# Approximate values from a learned model for known or invented materials

We ran ML-TASK on monoclinic MgAg₂GeS₄ (space group Pc) and found that its predicted band gap is 2.74 eV.

When a P vacancy (V_P) in rhombohedral InHgPSe (space group R3m) (in the growth regime where the defect forms most readily) is calculated with ML-r2SCAN+rVV10 with HSE06 band edges (remark: further charges may be stable), the formation energy with Fermi level in mid gap is 2.04 eV.

We ran ML-r2SCAN+rVV10 with HSE06 band edges on CoAsS(010) on P(010) and found that its valence offset (film less substrate) is -1.15 eV.

When Sr2La4Co3Po3O18 (space group P-1) is calculated with ML-r2SCAN+U and HSE06, the electronic permittivity is 5.41.

We ran ML-r2SCAN on CdS(0001) contacted by ScIr and found that its interface energy is -0.21 J/m².

We ran ML-r2SCAN on the hexagonal Ga₂Zn₂GdSr(0001) surface (space group P6₃/mmc) and found that its work function is 2.05 eV.

When a Mo-on-vanadium substitution (Mo_V) in monoclinic V₂Mg₂O₇ (space group P2₁/c) is calculated with ML-r2SCAN with HSE06 band edges (remark: further charges may be stable), the transition level above valence band (+1/0) is 3.67 eV.

When a neutral Ca vacancy (V_Ca) in orthorhombic InCa₂ (space group Pnma) (Ca-rich chemical potentials) is calculated with ML-r2SCAN, the defect formation energy is 1.62 eV.